Within ML-r2SCAN+rVV10, amorphous Ge0.4Si0.23Sb0.37 (remark: a learned potential made the glass) is found to have an elastic modulus of 59 GPa.
A (211)-oriented surface of SnCu6Ga3La3Ge2 (Cmce, No. 64) was studied in ML-r²SCAN, where its surface formation energy equals 1.12 J m⁻².
A vacancy on the Hf sublattice (VHf) in hafnium titanate (I4_1/amd, No. 141) (defect formation energy minimized over growth conditions) was studied in ML-r2SCAN with HSE06 band edges (remark: further charges may be stable), where its formation energy (EF = Eg/2) equals 5.17 eV.
CoCu2Sc6 (Amm2, No. 38) was studied in ML-r2SCAN+rVV10, where its shear modulus equals 25.7 GPa.
Within ML-r²SCAN, a (010)-oriented surface of YNaBr4 (P2/c, No. 13) is found to have an IP of 7.44 eV.
a Hf2Ga/β-Ga2O3 (100) Schottky contact was studied in ML-r²SCAN, where its interface energy equals -2.70 J m⁻².
Within ML-HSE06, RaLiP (Pnma, No. 62) is found to have an estimated band-gap energy of 1.45 eV.
CuNd2BaO5 (P-1, No. 2) was studied in ML-r2SCAN+U (remark: without LO-TO splitting), where its highest-frequency Γ mode without LO–TO splitting equals 604 cm⁻¹.